ML estimates (not simulated directly).

When a Ni3N(0001) (P6322) contact to MgSe2(100) (Pa-3) is calculated with ML-r²SCAN+rVV10 with HSE06 band edges (remark: this method failed a lab check), the electron injection barrier is 1.60 eV.
When a MoP(0001) (P-6m2) contact to Ge(100) (Fd-3m) is calculated with ML-r²SCAN+rVV10 with HSE06 band edges (remark: this method failed a lab check), the electron injection barrier is 0.61 eV.
When a MoC(10-10) (P-6m2) contact to HfZrO4(001) (P21) [ferroelectric hafnia (100)] is calculated with ML-r²SCAN+rVV10 with HSE06 band edges (remark: this method failed a lab check), the electron injection barrier is 1.95 eV.
We ran ML-r²SCAN+rVV10 with HSE06 band edges on a Pd(110) (Fm-3m) contact to AgGaS2(101) (I-42d) (remark: this method failed a lab check) and found that its electron injection barrier is 1.16 eV.
When a Pt3Si(110) (C2/m) contact to MgI2(0001) (P-3m1) is calculated with ML-r²SCAN+rVV10 with HSE06 band edges (remark: this method failed a lab check), the electron injection barrier is 1.85 eV.
When an Au(111) (Fm-3m) contact to SrAgP(10-10) (P63/mmc) is calculated with ML-r²SCAN+rVV10 with HSE06 band edges (remark: this method failed a lab check), the electron injection barrier is 1.10 eV.
When a Ta5Si3(110) (I4/mcm) contact to CaZrO3(100) (Pnma) is calculated with ML-r²SCAN+rVV10 with HSE06 band edges (remark: this method failed a lab check), the electron injection barrier is 1.22 eV.
When a NbAs(101) (I41md) contact to Cs2S3(010) (Cmc21) is calculated with ML-r²SCAN+rVV10 with HSE06 band edges (remark: this method failed a lab check), the electron injection barrier is 1.00 eV.
We ran ML-r²SCAN+rVV10 with HSE06 band edges on a TiAl(101) (P4/mmm) contact to CaTe(100) (Fm-3m) (remark: this method failed a lab check) and found that its electron injection barrier is 0.45 eV.
When an Au(111) (Fm-3m) contact to Rb2S3(110) (Cmc21) is calculated with ML-r²SCAN+rVV10 with HSE06 band edges (remark: this method failed a lab check), the electron injection barrier is 1.47 eV.
When a Co(100) (Fm-3m) contact to AgCd2GaS4(100) (Pmn21) is calculated with ML-r²SCAN+rVV10 with HSE06 band edges (remark: this method failed a lab check), the electron injection barrier is 0.46 eV.
We ran ML-r²SCAN+rVV10 with HSE06 band edges on a TiN(100) (Fm-3m) contact to CdSe(110) (F-43m) (remark: this method failed a lab check) and found that its electron injection barrier is -0.17 eV.